Machine-learning estimates, not calculations

crystal & case & theory & binding energy (positive if they attract) (Fe_Al(0) + Sr_Al(0) → Fe_Al–Sr_Al(0)) [eV] \\
\hline
alpha-Al2O3 & 1NN complex of Fe substituting for Al with Sr on the Al sublattice & ML-HSE06 & 0.94 \\